# Predictions of a model fitted to DFT for materials that may not exist (not calculations)

## C15H18N4O2 (P-1, #2), Sb at the C position
ML-HSE06 hybrid DFT results
remark: further charges may be stable
(0/+1) donor level above the valence band: 1.5 eV

## Ba2ZnSb2 (Ibam), V on Zn's site
ML-r²SCAN+rVV10 with HSE06 band edges results
remark: further charges may be stable
(0/+1) donor level above the valence band: 0.4 eV

## BaMnTe2 (Pnma, #62), Te antisite on the Ba site
ML-r²SCAN+rVV10 with HSE06 band edges results
remark: further charges may be stable
(0/+1) donor level above the valence band: 0.4 eV

## CaIn2O4 (Fd-3m, #227), Zn at the In position
ML-HSE06 hybrid DFT results
remark: further charges may be stable
(0/+1) donor level above the valence band: 0.5 eV

## B4C (R-3m, #166), Al at the C position
ML-DD-RSH-CAM results
remark: further charges may be stable
(0/+1) donor level above the valence band: 1.1 eV

## Sn(OH)Br (Pbam, #55), Br antisite on the H site
ML-r²SCAN with HSE06 band edges results
remark: further charges may be stable
(0/+1) donor level above the valence band: 0.9 eV

## AgPrSe2 (Fd-3m, #227), Ag self-interstitial
ML-HSE06 hybrid DFT results
remark: further charges may be stable; 4f levels left out
(0/+1) donor level above the valence band: 1.9 eV

## SrGeO3 (Pnma, #62), Li in an interstitial position
ML-r²SCAN with HSE06 band edges results
remark: further charges may be stable
(0/+1) donor level above the valence band: 3.3 eV

## Pb3Si2B6O16 (P-1, #2), Al at the O position
ML-r²SCAN with HSE06 band edges results
remark: further charges may be stable
(0/+1) donor level above the valence band: 3.0 eV

## Ge2N2S6 (P-42m, #111), S vacancy
ML-HSE06 hybrid DFT results
remark: further charges may be stable
(0/+1) donor level above the valence band: 0.4 eV

## Na2FeSe2 (Ibam, #72), Fe self-interstitial
ML-HSE06 hybrid DFT results
remark: further charges may be stable
(0/+1) donor level above the valence band: 1.4 eV

## Y5CoN6 (C2/m, #12), vanadium at the Co position
ML-HSE06 hybrid DFT results
remark: further charges may be stable
(0/+1) donor level above the valence band: 1.2 eV

## AgSnO(AsO4) (C2/c, #15), In at the Ag position
ML-r²SCAN with HSE06 band edges results
remark: further charges may be stable
(0/+1) donor level above the valence band: 2.2 eV

## ZnSnO3 (R3c), F on O's site
ML-HSE06 hybrid DFT results
remark: further charges may be stable
(0/+1) donor level above the valence band: 3.2 eV

## Pb2(BO3)Br (P321), F on O's site
ML-HSE06 hybrid DFT results
remark: further charges may be stable
(0/+1) donor level above the valence band: 3.6 eV

## Zn2BeSe3 (Imm2, #44), Se vacancy
ML-HSE06 hybrid DFT results
remark: further charges may be stable
(0/+1) donor level above the valence band: 1.3 eV

## BaSe2 (P63/mmc, #194), K at the Ba position
ML-r²SCAN+rVV10 with HSE06 band edges results
remark: further charges may be stable
(0/+1) donor level above the valence band: 0.3 eV

## ZrO2 (P42/nmc), Co on Zr's site
ML-HSE06 hybrid DFT results
remark: further charges may be stable
(0/+1) donor level above the valence band: 0.9 eV

## LaCuTeS (P21/c, #14), Zr at the La position
ML-HSE06 hybrid DFT results
remark: further charges may be stable
(0/+1) donor level above the valence band: 0.9 eV

## Ge2Te3 (R-3, #148), Cl at the Te position
ML-HSE06 hybrid DFT results
remark: further charges may be stable
(0/+1) donor level above the valence band: 0.9 eV

## K2HfF6 (C2/c, #15), Hf vacancy
ML-r²SCAN with HSE06 band edges results
remark: further charges may be stable
(0/+1) donor level above the valence band: 1.8 eV

## Bi2Se2S (R3m), F on S's site
ML-DD-RSH-CAM results
remark: further charges may be stable
(0/+1) donor level above the valence band: 1.1 eV

## CdSe (P6422, #181), Se antisite on the Cd site
ML-DD-RSH-CAM results
remark: further charges may be stable
(0/+1) donor level above the valence band: 0.6 eV

## ordered In1.5Al0.5O3 (Cm, #8), H in an interstitial position
ML-r²SCAN with HSE06 band edges results
remark: further charges may be stable
(0/+1) donor level above the valence band: 3.0 eV